Neural-network predictions for known or invented materials (not calculations).

Crystal & Symmetry & Functional & Static dielectric constant ε_0 \\
\hline
Y3B5O12 & Ia-3d & ML-r2SCANh & 9.8 \\